trigonal Zn2CrP2O8 (P-3, #147) by ML-r²SCAN+U and HSE06 → static dielectric constant 8
β-In0.25Ga1.75O3/β-Al0.75Ga1.25O3, (001) orientation, at the in-plane lattice constant of β-AlIn0.5Ga0.5O3 by an ML model of a dielectric-dependent hybrid + spin-orbit coupling (remark: this method failed a lab check) → electron barrier from the first layer into the second 0.7 eV
CsReO4 (I41/a), neutral Re vacancy, Re-rich by ML-DFT-r2SCAN → formation energy 10.2 eV
monoclinic RhPtAsS4 (C2/m, #12) by ML-r²SCAN+rVV10 → formation energy -0.4 eV/atom
rhombohedral PaK12O7 (R-3, #148) by ML-r²SCAN+rVV10 → formation energy -1.6 eV/atom
orthorhombic Sr11Zn2AgGe4Au7 (Imm2, #44) by ML-DFT-r2SCAN → plasma frequency 2.2 eV
(111) orthorhombic ordered K0.5Li0.5O surface (Cmme, #67) by ML-DFT-r2SCAN → ionization potential 2.7 eV
monoclinic AlMgAsSe4 (P21/m, #11) by ML-DFT-r2SCAN → electron effective mass 0.4 m_e